| Compound | Symmetry | Method | σ_abs/V for a small spherical nanoparticle in water at λ = 400–700 nm [μm²/μm³] |
|---|---|---|---|
| orthorhombic Ag7 Ge19 Pd3 Y9 | #71 | ML-r2SCAN meta-GGA | 13.8 |
| orthorhombic In1 Ni2 O6 Sc1 | #63 | ML-r2SCAN+U | 11.5 |
| Mg2Mn3Ni6BiIrPd4 | R-3m | ML-r2SCAN meta-GGA | 15.9 |
| tetragonal ordered BiGe₀.₅Si₁.₅Zn₂ | #123 | ML-r2SCAN meta-GGA | 8.53 |
| tetragonal Ge3 Ni1 Rh1 Y1 | #139 | ML-r2SCAN meta-GGA | 15.1 |
| orthorhombic Ir3 Sn1 Ta4 | #61 | ML-r2SCAN meta-GGA | 10.0 |
| hexagonal C3 S1 Sb4 | #194 | ML-r2SCAN meta-GGA | 11.6 |
| Ta2CrIr | P4/mbm | ML-r2SCAN meta-GGA | 8.79 |
| PaCo4NiTe12 | P-3m1 | ML-r2SCAN meta-GGA | 15.2 |
| orthorhombic Ag2 Ir1 Zn8 | #71 | ML-r2SCAN meta-GGA | 15.5 |
| triclinic Ag7 Au1 Pd4 | #2 | ML-r2SCAN meta-GGA | 23.8 |
| orthorhombic Dy1 Ge2 Pd1 | #71 | ML-r2SCAN meta-GGA | 14.4 |